According to ML-r2SCAN+rVV10 with HSE06 band edges, cubic AlP(110)/monoclinic HfZrO4(001) [ferroelectric hafnia (100)] has a valence offset (film less substrate) of 2.9 eV.
According to ML-r2SCAN+rVV10 with HSE06 band edges, rhombohedral Al2O3(0001)/cubic Si(110), lattice match 3 has a valence offset (film less substrate) of -3.7 eV.
At the ML-r2SCAN+rVV10 with HSE06 band edges level, monoclinic ZrO2(110)/cubic Cu3NbS4(100) shows a valence offset (film less substrate) of -1.4 eV.
According to ML-r2SCAN+rVV10 with HSE06 band edges, tetragonal Cu2ZnSnSe4(100)/rhombohedral Bi4Te3(10-14), lattice match 2 has a valence offset (film less substrate) of -0.6 eV.
According to ML-r2SCAN+rVV10 with HSE06 band edges, rhombohedral KDyS2(10-14)/tetragonal CuInS2(110), lattice match 2 (remark: 4f levels left out) has a valence offset (film less substrate) of -1.0 eV.
At the ML-r2SCAN+rVV10 with HSE06 band edges level, cubic CdF2(110)/tetragonal SrS2(112) shows a valence offset (film less substrate) of -4.8 eV.
According to ML-r2SCAN+rVV10 with HSE06 band edges, tetragonal BaHI(001)/orthorhombic LaCrO3(001) has a valence offset (film less substrate) of 0.4 eV.
At the ML-r2SCAN+rVV10 with HSE06 band edges level, Fd-3m Si(100) on I41/a BaWO4(101) shows a valence offset (film less substrate) of 4.2 eV.
According to ML-r2SCAN+rVV10 with HSE06 band edges, tetragonal AgInS2(101)/InSe(0001) [P63/mmc] has a valence offset (film less substrate) of -0.2 eV.
According to ML-r2SCAN+rVV10 with HSE06 band edges, proustite Ag3AsS3(11-20)/monoclinic Ba2Bi2O5(10-1) has a valence offset (film less substrate) of 1.1 eV.
According to ML-r2SCAN+rVV10 with HSE06 band edges, trigonal Te(10-10)/trigonal SiO2(10-10), lattice match 3 has a valence offset (film less substrate) of 4.3 eV.
According to ML-r2SCAN+rVV10 with HSE06 band edges, hexagonal Na3P(0001)/tetragonal SrS2(100) has a valence offset (film less substrate) of 0.4 eV.
According to ML-r2SCAN+rVV10 with HSE06 band edges, β-Ag2MoO4(110)/cubic CuBr(110) has a valence offset (film less substrate) of -1.1 eV.
At the ML-r2SCAN+rVV10 with HSE06 band edges level, Fm-3m AgCl(100) on F-43m ScPdSb(100) shows a valence offset (film less substrate) of -2.2 eV.
According to ML-r2SCAN+rVV10 with HSE06 band edges, Fm-3m CaS(100) on P212121 GeF2(100) has a valence offset (film less substrate) of 1.1 eV.
At the ML-r2SCAN+rVV10 with HSE06 band edges level, cubic Ge(111)/orthorhombic Ag2SO4(011) shows a valence offset (film less substrate) of 2.3 eV.
According to ML-r2SCAN+rVV10 with HSE06 band edges, cubic SiC2N4(100)/tetragonal SnO2(100) has a valence offset (film less substrate) of 1.6 eV.
According to ML-r2SCAN+rVV10 with HSE06 band edges, Fd-3m Ge(111) on P-3m1 CaMg2N2(0001) has a valence offset (film less substrate) of 0.9 eV.
At the ML-r2SCAN+rVV10 with HSE06 band edges level, Cmce Ba2PdF6(100) on I4/mmm Ca4Sb2O(001) shows a valence offset (film less substrate) of -3.2 eV.
At the ML-r2SCAN+rVV10 with HSE06 band edges level, I-42d CaGeN2(110) on P4/nmm PrOBr(001) (remark: 4f levels left out) shows a valence offset (film less substrate) of 2.8 eV.
At the ML-r2SCAN+rVV10 with HSE06 band edges level, chalcopyrite CaGeN2(110)/tetragonal CuInSe2(101) shows a valence offset (film less substrate) of -0.9 eV.
At the ML-r2SCAN+rVV10 with HSE06 band edges level, rock-salt NaI(100)/rhombohedral CaMgC2O6(10-11) shows a valence offset (film less substrate) of 2.1 eV.
At the ML-r2SCAN+rVV10 with HSE06 band edges level, orthorhombic Rb2S3(110)/rhombohedral BaSiF6(11-20) shows a valence offset (film less substrate) of 5.7 eV.
According to ML-r2SCAN+rVV10 with HSE06 band edges, Fm-3m CaF2(111) on F-43m InP(100) has a valence offset (film less substrate) of -5.3 eV.